# A fitted model's guesses for materials that may not exist (not calculations)

1. tetragonal Ni3Zn2Ga(103) (space group #123): ML-r2SCAN+rVV10 γ_surf 1.78 J m-2
2. Tb2InZn2 (space group I4/m), (121) surface: ML-r2SCAN γ_surf 1.15 J m-2
3. rhombohedral Mg3Pd4Sb(0001) (space group #166): ML-r2SCAN+rVV10 γ_surf 1.32 J m-2
4. cubic La4Ge3(310) (space group #220): ML-PBEsol γ_surf 1.05 J m-2